Surrogate-model predictions

{"compound": "Ti2AlC(0001) [P63/mmc]/Ag2F(01-11) [P-3m1]", "method": "surrogate r²SCAN+rVV10", "ideal work of separation [J m-2]": 4.13}
{"compound": "PtIn2(110) [Fm-3m]/Cu2SnS3(010) [Cc]", "method": "surrogate r²SCAN+rVV10", "remark": "this method failed a lab check: work of separation", "ideal work of separation [J m-2]": 1.19}
{"compound": "SrMg(111) [Pm-3m]/ThOTe(001) [P4/nmm]", "method": "surrogate r²SCAN+rVV10", "remark": "this method failed a lab check: work of separation", "ideal work of separation [J m-2]": 0.84}
{"compound": "Gd3NbO7(100) [Cmcm]/CaCl2(010) [Pnnm]", "method": "surrogate r²SCAN+rVV10", "ideal work of separation [J m-2]": 1.15}
{"compound": "ZrPtGe(100) [Pnma]/Pt2Si(100) [I4/mmm]", "method": "surrogate r²SCAN+rVV10", "ideal work of separation [J m-2]": 3.86}
{"compound": "NaTaO3(010)–CuPd(110) interface", "method": "surrogate r²SCAN+rVV10", "remark": "this method failed a lab check: a work of adhesion's change between two substrates", "ideal work of separation [J m-2]": 0.73}
{"compound": "Pt(111) [Fm-3m]/BaO(100) [Fm-3m]", "method": "surrogate r²SCAN+rVV10", "remark": "this method failed a lab check: work of separation", "ideal work of separation [J m-2]": 1.15}
{"compound": "NbAs(101) [I41md]/Er(0001) [P63/mmc]", "method": "surrogate r²SCAN+rVV10", "ideal work of separation [J m-2]": 3.7}
{"compound": "Ni(111) [Fm-3m]/Zr3Te(110) [I-4]", "method": "surrogate r²SCAN+rVV10", "ideal work of separation [J m-2]": 4.32}
{"compound": "P21/m HfTe3(001) on Pm-3m BaSnO3(100)", "method": "surrogate r²SCAN+rVV10", "remark": "this method failed a lab check: work of separation", "ideal work of separation [J m-2]": 0.51}
{"compound": "Ir2Si(100) [Pnma]/Pr(0001) [P63/mmc]", "method": "surrogate r²SCAN+rVV10", "ideal work of separation [J m-2]": 4.22}
{"compound": "Fm-3m Al(100) on Cmcm HfSi2(021)", "method": "surrogate r²SCAN+rVV10", "ideal work of separation [J m-2]": 1.9}
{"compound": "Mo3Te4(01-12) [R-3]/WN(0001) [P-6m2]", "method": "surrogate r²SCAN+rVV10", "ideal work of separation [J m-2]": 1.75}
{"compound": "Co(100) [Fm-3m]/Ba3SnO(110) [Pm-3m]", "method": "surrogate r²SCAN+rVV10", "ideal work of separation [J m-2]": 0.95}
{"compound": "Li2CO3(001)–K(110) interface", "method": "surrogate r²SCAN+rVV10", "remark": "this method failed a lab check: a work of adhesion's change between two substrates", "ideal work of separation [J m-2]": 0.5}
{"compound": "Rh(100) [Fm-3m]/BaTiO3(100) [Amm2]", "method": "surrogate r²SCAN+rVV10", "remark": "this method failed a lab check: work of separation", "ideal work of separation [J m-2]": 1.89}
{"compound": "SrSn(010) [Cmcm]/NbIr3(100) [Pm-3m]", "method": "surrogate r²SCAN+rVV10", "ideal work of separation [J m-2]": 2.66}
{"compound": "Au(111) on Ti-ended Ti2AlC(0001) (211 MAX structure)", "method": "surrogate r²SCAN+rVV10", "remark": "this method has passed no lab check, and failed one on pairs that react", "ideal work of separation [J m-2]": 4.29}
{"compound": "BiSe2(10-1) [C2/m]/ZrO2(110) [P21/c]", "method": "surrogate r²SCAN+rVV10", "ideal work of separation [J m-2]": 0.73}
{"compound": "SrNbO3(100) [Pnma]/K2HgO2(001) [I4/mmm]", "method": "surrogate r²SCAN+rVV10", "remark": "this method failed a lab check: work of separation", "ideal work of separation [J m-2]": 0.63}
{"compound": "ZrW2(111) [Fd-3m]/CdBr2(0001) [P63mc] [4H polytype]", "method": "surrogate r²SCAN+rVV10", "remark": "this method failed a lab check: work of separation", "ideal work of separation [J m-2]": 1.36}
{"compound": "TaC(100) [Fm-3m]/ZrH2(112) [I4/mmm]", "method": "surrogate r²SCAN+rVV10", "ideal work of separation [J m-2]": 2.15}
{"compound": "LiF(110)–CoAl(110) interface", "method": "surrogate r²SCAN+rVV10", "remark": "this method failed a lab check: a work of adhesion's change between two substrates", "ideal work of separation [J m-2]": 0.65}
{"compound": "Pm-3m MgPd(110) on Fm-3m Au(100)", "method": "surrogate r²SCAN+rVV10", "ideal work of separation [J m-2]": 2.69}
{"compound": "Nb3Al2C(100) [P4132]/NbAs2(20-1) [C2/m]", "method": "surrogate r²SCAN+rVV10", "ideal work of separation [J m-2]": 2.8}
{"compound": "LaS(100) [Fm-3m]/Ni3Sn4(001) [C2/m]", "method": "surrogate r²SCAN+rVV10", "ideal work of separation [J m-2]": 1.71}
{"compound": "KMgF3(100) [Pm-3m]/AgIn5Se8(001) [P-42m]", "method": "surrogate r²SCAN+rVV10", "ideal work of separation [J m-2]": 0.4}
{"compound": "Pm-3n V3Si(110) on Cmc21 BaZnF4(010)", "method": "surrogate r²SCAN+rVV10", "remark": "this method failed a lab check: work of separation", "ideal work of separation [J m-2]": 0.98}
{"compound": "GeTe(11-20) [R3m]/Sr2NBr(10-14) [R-3m]", "method": "surrogate r²SCAN+rVV10", "ideal work of separation [J m-2]": 0.85}
{"compound": "I4/mmm TiAl3(001) on I-43d Y2C3(100)", "method": "surrogate r²SCAN+rVV10", "ideal work of separation [J m-2]": 2.57}
{"compound": "MoSi2(101) [I4/mmm]/PaN(111) [Fm-3m]", "method": "surrogate r²SCAN+rVV10", "ideal work of separation [J m-2]": 3.92}
{"compound": "TaN(10-10) [P-6m2]/InPS4(100) [I-4]", "method": "surrogate r²SCAN+rVV10", "remark": "this method failed a lab check: work of separation", "ideal work of separation [J m-2]": 0.27}